| Formula | Method | Remark | εs |
|---|---|---|---|
| amorphous Si53Fe40P7 oxide | ML-r²SCAN | a learned potential made the glass | 6.06 |